Q: What does ML-r2SCAN+rVV10 give for amorphous Ti0.38Ta0.33Ba0.29Ox (remark: a learned potential made the glass)?
A: The density (d) is 5.8 g cm⁻³.

Task: estimate the ML-r2SCAN+rVV10 result for amorphous Ge0.45Zn0.27Sr0.14Al0.14Ox (remark: a learned potential made the glass).
Answer: density (d) 4.5 g cm⁻³